Surrogate-model predictions

We ran ML-estimated r2SCAN+rVV10 on cubic ZnAl2O4(100) deposited on cubic RuS2(100) and found that its work of separation is 1.77 J/m².

When a film of Li(110) on CaWO4(112) (scheelite structure) is calculated with ML-estimated r2SCAN+rVV10 (remark: this method failed a lab check: a work of adhesion's change between two substrates), the work of separation is 1.14 J/m².

When P-3m1 Pd3P2S8(0001) on P63mc InN(0001)A is calculated with ML-estimated r2SCAN+rVV10, the work of separation is 0.62 J/m².

We ran ML-estimated r2SCAN+rVV10 on Cmcm YGe3(010) on R-3m SmSI(0001) (remark: this method failed a lab check: work of separation) and found that its work of separation is 0.91 J/m².

We ran ML-estimated r2SCAN+rVV10 on cubic YbHg(100) deposited on orthorhombic PdSi(011) and found that its work of separation is 2.8 J/m².

When Pnma PdGe(101) on R-3m Sb2Te2Se(0001) is calculated with ML-estimated r2SCAN+rVV10 (remark: this method failed a lab check: work of separation), the work of separation is 0.85 J/m².

We ran ML-estimated r2SCAN+rVV10 on a film of Be(0001) on PdSi(011) (MnP structure) (remark: this method has passed no lab check, and failed one on pairs that react) and found that its work of separation is 2.24 J/m².

We ran ML-estimated r2SCAN+rVV10 on fcc Au(110) deposited on tetragonal Cu2ZnSiTe4(110) (remark: this method failed a lab check: work of separation) and found that its work of separation is 1.1 J/m².

When body-centered tetragonal In(110) deposited on tetragonal RbAlF4(001) is calculated with ML-estimated r2SCAN+rVV10 (remark: this method failed a lab check: work of separation), the work of separation is 0.16 J/m².

When cubic Cu3Au(111) deposited on monoclinic HfS3(001) is calculated with ML-estimated r2SCAN+rVV10 (remark: this method failed a lab check: work of separation), the work of separation is 0.7 J/m².

We ran ML-estimated r2SCAN+rVV10 on hexagonal ScB2(11-20) deposited on cubic GaP(100) (remark: this method failed a lab check: work of separation) and found that its work of separation is 2.59 J/m².

When hexagonal Hf(10-11) deposited on Cu3Au-type PaIr3(111) is calculated with ML-estimated r2SCAN+rVV10, the work of separation is 4.7 J/m².